These calculated values have been blurred a little, so none is exact.

For H in an interstitial position neighboring a Hf-on-In substitution in cubic In₂O₃, approximate PBE0 gives the binding energy Eb (positive means attraction) for Hf(In)¹⁺ + Hᵢ¹⁺ ⇌ (Hf(In)–Hᵢ)²⁺ as about -0.6 eV.
With exchange and correlation described by approximate r²SCAN, the ΔE_seg (deepest site) for Mo alloyed with Pb (T = 650 K) is -1.8 eV.
For the work of separation of the Cmc2₁ BaMgF₄(010)/Pnma Sb₂Se₃(100) interface, approximate r²SCAN+rVV10 yields 0.00 J/m^2.
This section concerns crystalline Sr on amorphous Al2O3 (remark: a learned potential made the glass; doubtful), whose p-type Schottky barrier height in approximate r²SCAN with HSE06 band edges is 4.74 eV.
Next is the InGaP₂(110)–Nb interface (remark: this method failed a lab check: a barrier's change between two contacts on one III–V crystal; this method failed a lab check: a barrier's change between two nitrides or other such compounds on Si or Ge), where approximate r²SCAN with HSE06 band edges puts the p-type Schottky barrier height at about 0.55 eV.
When a substitutional Ge atom neighboring a substitutional Be atom in diamond (C) is treated with approximate HSE, the binding energy Eb (positive means attraction) for neutral pair from neutral constituents is about 3.3 eV.
Modelling H in an interstitial position neighboring a Si-on-As substitution in cubic BAs with approximate HSE, one finds that the (0/2-) thermodynamic transition level below the conduction band edge is about -0.3 eV.
The short answer is that the approximate HSE06 + SOC ΔEv (AlSb relative to In₀.₉₃₇₅Ga₀.₀₆₂₅As) for the interface of AlSb with InₓGa₁₋ₓAs (x = 0.9375) grown on InAs(001) is about 0.28 eV.
Note on the interface of AlₓGa₁₋ₓAs (x = 0.9375) with In₀.₃₁₂₅Al₀.₆₂₅Ga₀.₀₆₂₅As grown on Al₀.₉₃₇₅Ga₀.₀₆₂₅As(001): ΔEc (In₀.₃₁₂₅Al₀.₆₂₅Ga₀.₀₆₂₅As relative to Al₀.₉₃₇₅Ga₀.₀₆₂₅As) with approximate HSE06 + SOC is 0.13 eV.
For the binding energy Eb (positive means attraction) for neutral pair from neutral constituents of a S-on-N substitution neighboring an O-on-N substitution in wurtzite GaN (P6₃mc, hexagonal), approximate HSE yields about -0.27 eV.
Note on migration of the Fe interstitial in tetragonal SnO (1+ charge state, unpaired electrons: 3): upper-bound estimate of the three-dimensional migration energy barrier with approximate r²SCAN is 0.82 eV.
